# Neural-network predictions for known or invented materials (not first-principles results)

crystal	symmetry	system	theory	remark	result
As₅Co₅Nb₄	I4̄	300 K	ML-r2SCAN+rVV10	-	median lifetime of the phonons responsible for heat conduction 21.0 ps
CaHf₄O₁₂Zn₃	Im3̄	-	ML-r²SCAN	-	dE_g/dP 21 meV/GPa
LuSi/ZnO(0001) stack	-	-	ML-r2SCAN with HSE06 band edges	this method failed a lab check	φBp 3.18 eV
Ga₀.₇₅In₀.₂₅N/In₀.₂₅Al₀.₅Ga₀.₂₅N heterojunction on a (0001) Al₀.₁₈₇₅Ga₀.₈₁₂₅N substrate	-	-	ML-HSE06+SOC	-	estimated bandgap of In₀.₂₅Al₀.₅Ga₀.₂₅N 3.10 eV
lanthanum bismuth silicon oxynitride glass (La₀.₄₉Bi₀.₃₈Si₀.₁₃O₁.₂₁₇N₀.₂₃₂)	-	-	ML-r2SCAN+rVV10	a learned potential made the glass	⟨CN_cation⟩ 5.53
La4SnTe3	Cm	-	ML-r2SCAN+rVV10	-	elastic constant C13 39 GPa
O6Mg23Ge	Fm-3m	-	ML-r²SCAN	-	volume-normalised absorption cross-section of a small spherical particle in water over 400–700 nm 12.9 μm²/μm³
Rh₆Ru₂Zr₃	Pmmn	-	ML-r²SCAN	-	energy change from FM to the most stable non-FM ordering -2 meV per magnetic atom
C₂H₁₂F₆N₆Zr	P1̄	-	ML-r²SCAN	-	r²SCAN energy gap without spin-orbit interaction 5.32 eV
Ag2TlBS4	I-4	S on Tl's site, in the growth that favours it most	ML-r2SCAN with HSE06 band edges	further charges may be stable	formation energy in the +1 charge state with the Fermi level at the valence band maximum 1.31 eV
AsHfPSc	P6₃/mmc	-	ML-r2SCAN+rVV10	-	net magnetic moment μ 0.000 Bohr magnetons per atom
Cs₃I₉Lu₂	R3̄c	300 K	ML-r2SCAN+rVV10	-	frequency at 90% cumulative lattice thermal conductivity 68.5 cm-1